Estimated by a model fitted to DFT

ML-predicted HSE06 predicts that the F_i-Na_i pair in θ-Al2O3 has a pair binding energy (F_i(-1) + Na_i(+1) → F_i–Na_i(0)) of 0.99 eV.
estimated HSE06 predicts that Y at an In site beside W on the In site in crystalline InGaZnO4, with Ga and Zn ordered in rows (remark: shallow levels aren't counted) has a transition level above valence band (+3/+2) of 2.07 eV.
ML-estimated r2SCAN predicts that Sc(i) in the +3 charge state in wurtzite AlN has a migration barrier of 1.73 eV.
ML-estimated HSE06 gives the complex formed by substitutional Sn on the Hf site and a vanadium interstitial defect in monoclinic HfO2 (remark: shallow levels aren't counted) a trap level Et − Ev (1−/2−) of 4.71 eV.
ML-estimated HSE06 gives Ge substituting for Zr directly beside Si occupying one Hf site in HfZrO4 in Pc (an ordered alloy) a binding energy when E_F lies at the conduction band's bottom of -0.67 eV.
ML-HSE06 gives the first-neighbour pair formed by interstitial C and one Y atom in place of a host Ca atom in CaF2 in Fm-3m an energy lowering upon pairing, Y_Ca(+1) + C_i(+2) → Y_Ca–C_i(+3) of -0.68 eV.
ML-predicted HSE06 predicts that the C_O-Ti_Zr complex in zircon, ZrSiO4 has a fixed-charge binding energy for C_O(+6) + Ti_Zr(0) → C_O–Ti_Zr(+6) of 0.62 eV.
ML-predicted r2SCAN gives the +1 state of Ta in interstitial configuration in BAs in F-43m (zinc-blende) an activation energy for migration of 2.57 eV.
estimated HSE06 predicts that a complex of Li on the Ga site and Y replacing a Ga atom in zinc-blende GaAs in F-43m (remark: shallow levels aren't counted) has a location of ε(0/-1) above the valence band edge of 0.17 eV.
ML-estimated HSE06 predicts that Ru(i) in the 0 charge state in CdTe (zinc-blende) has a hopping barrier for long-range diffusion of 0.76 eV.
ML-estimated HSE06 gives Li on the Sn site beside substitutional Cl on the O sublattice in rutile SnO2 in P42/mnm (remark: shallow levels aren't counted) a transition level above valence band (+1/0) of 0.87 eV.
ML-predicted r2SCAN gives migration of interstitial N in LaAlO3 in R-3c (rhombohedral, charge +1) a long-range migration barrier of 1.84 eV.